Surrogate-model predictions

Calculations on scandium replacing a hafnium atom next to an extra, interstitial cobalt atom in m-HfO2 with estimated HSE06 (remark: shallow levels aren't counted) yield a transition level above valence band (+2/+1) of 1.65 eV.
With estimated HSE06, we obtain for substitutional lithium on the aluminum sublattice paired with a Sc_Al substitution in α-Al2O3 [R-3c] (remark: shallow levels aren't counted) a (+2/+1) level measured from the valence band maximum of 0.13 eV.
Calculations on a complex of a C atom occupying a N site and Ta on the B site in h-BN [P63/mmc] with surrogate HSE06 (remark: shallow levels aren't counted) yield a 0/-1 thermodynamic level (from VBM) of 4.45 eV.
Calculations on La on the Mg sublattice paired with interstitial Ni at nearest-neighbour distance in rock-salt MgO with estimated HSE06 (remark: shallow levels aren't counted) yield a +3/+2 level relative to the VBM of 1.74 eV.
Calculations on C on O's site next to Ge on Hf's site in HfZrO4 [Pc] (an ordered alloy) with surrogate HSE06 (remark: shallow levels aren't counted) yield a +2/-2 thermodynamic level (from VBM) of 3.31 eV.
With ML-predicted HSE06, we obtain for a complex of As on the N site and interstitial F in wurtzite GaN [P63mc] (remark: shallow levels aren't counted) a ε(+2/+1) referenced to the valence band edge of 0.61 eV.
Calculations on a single Si atom replacing In directly beside a single Ba atom replacing In in InGaZnO4 [P2/m] (an ordered alloy) with estimated HSE06 (remark: shallow levels aren't counted) yield a +2/+1 thermodynamic level (from VBM) of 0.28 eV.
With ML-predicted HSE06, we obtain for a Cu interstitial paired with a Mn interstitial in Ge-I (remark: shallow levels aren't counted) a +2/+1 level relative to the VBM of 0.35 eV.